Ni3MgGdB (C2/m, no. 12) / ML-DFT-r2SCAN / average linear thermal expansion coefficient at 300 K: 11.3 10⁻⁶/K
CeSrBaO4 (Pmc2_1, no. 26) / ML-r2SCAN+U / average linear thermal expansion coefficient at 300 K: 11.1 10⁻⁶/K
Sr3Sc7O16 (Pbcn) / ML-r2SCAN, quasi-harmonic to first order / r²SCAN orientation-averaged coefficient of linear thermal expansion at 300 K: 9.0 10⁻⁶/K
Pd5SrGe3 (Cmcm, no. 63) / ML-DFT-r2SCAN / average linear thermal expansion coefficient at 300 K: 13.0 10⁻⁶/K
Ti2CdMgP4 (F222, no. 22) / ML-DFT-r2SCAN / average linear thermal expansion coefficient at 300 K: 7.2 10⁻⁶/K
H15C6S3NO (C2) / ML-DFT-r2SCAN / average linear thermal expansion coefficient at 300 K: 26.8 10⁻⁶/K
Pt13Pd3 (P4/mmm, no. 123) / ML-r2SCAN, quasi-harmonic to first order / r²SCAN orientation-averaged coefficient of linear thermal expansion at 300 K: 9.8 10⁻⁶/K
YPO4 (I41/amd) / ML-r2SCAN, quasi-harmonic to first order / r²SCAN orientation-averaged coefficient of linear thermal expansion at 300 K: 4.3 10⁻⁶/K
LaAlO3 (lanthanum aluminium oxide) (R3c, no. 161) / ML-DFT-r2SCAN / average linear thermal expansion coefficient at 300 K: 8.2 10⁻⁶/K
Ta2GeSe (P6_3/mmc, no. 194) / ML-DFT-r2SCAN / average linear thermal expansion coefficient at 300 K: 8.6 10⁻⁶/K
Ni2BaAs4 (Fddd, no. 70) / ML-r2SCAN, quasi-harmonic to first order / r²SCAN orientation-averaged coefficient of linear thermal expansion at 300 K: 12.8 10⁻⁶/K
CrS (P-6m2) / ML-DFT-r2SCAN / average linear thermal expansion coefficient at 300 K: 14.6 10⁻⁶/K
La2Zn22B3Rh9 (Cm, no. 8) / ML-DFT-r2SCAN / average linear thermal expansion coefficient at 300 K: 12.6 10⁻⁶/K
Cd2Sr2P3 (C2/m, no. 12) / ML-r2SCAN+rVV10 / average linear thermal expansion coefficient at 300 K: 13.4 10⁻⁶/K
Ti3AlC2 (titanium aluminium carbide 312) (P6_3/mmc, no. 194) / ML-r2SCAN, quasi-harmonic to first order / r²SCAN orientation-averaged coefficient of linear thermal expansion at 300 K: 6.6 10⁻⁶/K
ScSnSbO6 (Cmmm) / ML-r2SCAN, quasi-harmonic to first order / r²SCAN orientation-averaged coefficient of linear thermal expansion at 300 K: 3.8 10⁻⁶/K
Au6Y2Cs (P6/mmm, no. 191) / ML-r2SCAN, quasi-harmonic to first order / r²SCAN orientation-averaged coefficient of linear thermal expansion at 300 K: 18.5 10⁻⁶/K
Sc8MgK10GeS20 (P2/m, no. 10) / ML-r2SCAN+rVV10 / average linear thermal expansion coefficient at 300 K: 16.3 10⁻⁶/K
GaNbTaC (P-6m2, no. 187) / ML-r2SCAN, quasi-harmonic to first order / r²SCAN orientation-averaged coefficient of linear thermal expansion at 300 K: 6.7 10⁻⁶/K
Si5O(NpO4)6 (R-3) / ML-DFT-r2SCAN / average linear thermal expansion coefficient at 300 K: 3.1 10⁻⁶/K
ZnCuBa (C2/m, no. 12) / ML-r2SCAN, quasi-harmonic to first order / r²SCAN orientation-averaged coefficient of linear thermal expansion at 300 K: 19.6 10⁻⁶/K
lambda-neodymium borate / ML-r2SCAN, quasi-harmonic to first order / r²SCAN orientation-averaged coefficient of linear thermal expansion at 300 K: 11.4 10⁻⁶/K
Pt2Si (diplatinum silicide) (I4/mmm, no. 139) / ML-r2SCAN, quasi-harmonic to first order / r²SCAN orientation-averaged coefficient of linear thermal expansion at 300 K: 8.3 10⁻⁶/K
Ce2PuN2Te2 (C2/m) / ML-r2SCAN, quasi-harmonic to first order / r²SCAN orientation-averaged coefficient of linear thermal expansion at 300 K: 11.2 10⁻⁶/K
Hf2Ni2Hg (Cmmm) / ML-r2SCAN, quasi-harmonic to first order / r²SCAN orientation-averaged coefficient of linear thermal expansion at 300 K: 10.4 10⁻⁶/K
Sc3Ag2SbSe4 (R-3m, no. 166) / ML-r2SCAN+rVV10, quasi-harmonic to first order / r²SCAN orientation-averaged coefficient of linear thermal expansion at 300 K: 16.4 10⁻⁶/K
MgB2C2 (Cmce, no. 64) / ML-DFT-r2SCAN / average linear thermal expansion coefficient at 300 K: 5.1 10⁻⁶/K
Cr7Sc2N9 (R-3, no. 148) / ML-r2SCAN, quasi-harmonic to first order / r²SCAN orientation-averaged coefficient of linear thermal expansion at 300 K: 6.0 10⁻⁶/K
VSi2O2N3 (Cmcm, no. 63) / ML-r2SCAN, quasi-harmonic to first order / r²SCAN orientation-averaged coefficient of linear thermal expansion at 300 K: 3.3 10⁻⁶/K
AlCoLa3Te7 (P6_3, no. 173) / ML-DFT-r2SCAN / average linear thermal expansion coefficient at 300 K: 13.2 10⁻⁶/K
SnTiO3 (P4mm) / ML-DFT-r2SCAN / average linear thermal expansion coefficient at 300 K: 7.3 10⁻⁶/K
La4InGaNi2Se10 (Cmc21) / ML-r2SCAN+rVV10, quasi-harmonic to first order / r²SCAN orientation-averaged coefficient of linear thermal expansion at 300 K: 11.8 10⁻⁶/K